Compound & Space group & System & Theory & Remark & Result \\
\hline
orthorhombic CsLuUO$_5$(010) & Cmcm, no. 63 & from the bulk band edges & ML-r2SCAN+rVV10 & - & ionization potential 3.99 eV \\
monoclinic SrCa$_2$Ga$_{12}$O$_{21}$ & Cc, no. 9 & - & ML-r²SCAN & - & predicted band gap 3.19 eV \\
AlSb/InP$_{0.9375}$As$_{0.0625}$, strained to AlSb (001) & - & - & ML-HSE06 + spin-orbit coupling & this method failed a lab check & hole barrier from the first layer into the second 0.30 eV \\
amorphous B0.7Lu0.3O0.91N0.39 on GaN & - & - & ML-r2SCAN with hybrid band edges & a learned potential made the glass; this method failed a lab check & electron barrier 2.97 eV \\
tetragonal CuMoSbO$_6$ & P4$_2$nm, no. 102 & - & ML-r2SCAN+U and PBEsol+U & - & electronic permittivity 10.6 \\
amorphous Al–P–Ge–Sc–O (22.9 at.% Al, 5.2 at.% P, 4.8 at.% Ge, 4.1 at.% Sc and 63 at.% O) & - & - & ML-r2SCAN+rVV10 & a learned potential made the glass & density 3.31 g/cm³ \\
amorphous GeS (atomic ratio Ge:S = 31:69) & - & - & an ML model of a learned potential & - & density 2.34 g/cm³ \\
orthorhombic H$_8$C$_{11}$Br$_2$N$_3$ & Pca2$_1$, no. 29 & - & ML-r²SCAN & without LO-TO splitting & highest zone-center phonon frequency 3292 cm⁻¹ \\
hexagonal ScNbSb(10-10) & P-62c, no. 190 & - & ML-r²SCAN & - & work function 3.75 eV \\
triclinic Ag$_2$CdSnSeS$_3$ & P1, no. 1 & - & ML-G0W0 with spin-orbit coupling & - & predicted band gap 1.36 eV \\
Li4AlRuO6 & C2 & (110) surface & ML-r²SCAN & - & ionization potential 4.87 eV \\
Cu(111) on KLaS$_2$(10-14) & - & - & ML-r2SCAN+rVV10 with HSE06 band edges & this method failed a lab check & electron barrier 0.85 eV \\
BaCa(AlO3)F & Cm & - & ML-r²SCAN & without LO-TO splitting & highest zone-center phonon frequency 772 cm⁻¹ \\
ZnHf6N4 & Cmcm & (023) surface & ML-r²SCAN & - & work function 3.50 eV \\
Y2AgCuO4 & P-6m2 & N on O's site & an ML model of the study of a defect (r2SCAN, against HSE06's band edges, with one trapped carrier's self-interaction removed) & further charges may be stable & defect's formation energy in mid-gap, under the growth that favours it 4.36 eV \\
Bi2Pt2O5 & P42/m & N on O's site & an ML model of the study of a defect (r2SCAN, against HSE06's band edges) & further charges may be stable & defect's formation energy in mid-gap, under the growth that favours it 2.46 eV \\
Nd3MnGe5 & P-62m & neutral Mn vacancy, Mn-rich & ML-r²SCAN & - & formation energy 0.23 eV \\
monoclinic BiRuSe & P2$_1$/c, no. 14 & substitutional N impurity at the Se site, optimal growth conditions for forming the defect & ML-r2SCAN with HSE06 band edges & further charges may be stable & formation energy with Fermi level in mid gap 3.52 eV \\
hexagonal Hf$_2$Ga$_2$O(10-10) & P6$_3$/mmc, no. 194 & - & ML-r²SCAN & - & work function 3.79 eV \\
ZrNi$_3$(0001) grown on TiO$_2$(112) [I4$_1$/amd] & - & - & ML-r2SCAN+rVV10 & this method failed a lab check & work of separation 1.85 J/m² \\
monoclinic Rh$_3$Ni$_7$(112) & C2/m, no. 12 & - & ML-r²SCAN & - & surface energy 2.09 J/m² \\
Ta5In2Ni6 & R-3m & - & ML-r²SCAN & - & shear modulus 76 GPa \\
Ge(111) contacted by TiN & - & - & ML-r²SCAN & - & interface energy 1.80 J/m² \\
AlN(10-10) contacted by Pd$_3$Sn & - & - & ML-r2SCAN with HSE06 band edges & this method failed a lab check & electron barrier 3.17 eV \\
monoclinic ZrVO$_2$ & C2/m, no. 12 & - & ML-r2SCAN+U & without LO-TO splitting & highest zone-center phonon frequency 552 cm⁻¹ \\
PtSn2 on BP(001) & - & - & ML-r2SCAN with HSE06 band edges & this method failed a lab check & electron barrier 1.22 eV \\
Mg2CdTeS2 & Cmc21 & S migration by the interstitial mechanism, path: the easiest & ML-r2SCAN+rVV10 on a learned potential's paths & - & migration barrier 0.57 eV \\
Ag2Au4Al & Cmmm & - & ML-r²SCAN & without LO-TO splitting & highest zone-center phonon frequency 286 cm⁻¹ \\
monoclinic LiGeO$_2$F & Pm, no. 6 & - & ML-r²SCAN & - & hole mass 2.28 m_e \\
orthorhombic SrGeAsP & I2$_1$2$_1$2$_1$, no. 24 & substitutional La impurity at the Sr site & ML-r2SCAN with HSE06 band edges & further charges may be stable & transition level above valence band (0/-1) 1.13 eV \\
AlAs & F-43m & interstitial H, in the growth that favours it most & ML-r2SCAN with HSE06 band edges & further charges may be stable & formation energy with Fermi level in mid gap 1.99 eV \\
monoclinic TaVFe$_6$MoIr$_7$ & Cm, no. 8 & - & ML-r²SCAN & - & plasma frequency 3.03 eV \\